Estimated by a model fitted to DFT

* R-3c InF3 (01-12) with a P4_12_12 SiO2 (101) overlayer: estimated r2SCAN+rVV10 ideal work of separation 2.43 J/m²
* Pca2_1 ZrO2 (100) with an I4_1/amd WB (001) overlayer: estimated r2SCAN+rVV10 (remark: this method failed a lab check: work of separation) ideal work of separation 1.67 J/m²
* Pm-3m YAg (111) with a P-62m Pd2Ge (10-10) overlayer: estimated r2SCAN+rVV10 ideal work of separation 3.2 J/m²
* I4/mmm In (001) with a Fm-3m Ag (111) overlayer: estimated r2SCAN+rVV10 ideal work of separation 1.56 J/m²
* F-43m GaSb (110) with a R-3m LiPb (11-20) overlayer: estimated r2SCAN+rVV10 (remark: this method failed a lab check: work of separation) ideal work of separation 0.75 J/m²
* I-42d CuBSe2 (101) with a Cmcm TiSi2 (021) overlayer: estimated r2SCAN+rVV10 (remark: this method failed a lab check: work of separation) ideal work of separation 1.61 J/m²
* Fm-3m AcH2 (111) with a R32 Ni3S2 (01-12) overlayer: estimated r2SCAN+rVV10 ideal work of separation 2.06 J/m²
* I4_1/amd YSi2 (101) with a Pm-3m VTc (100) overlayer: estimated r2SCAN+rVV10 ideal work of separation 4.74 J/m²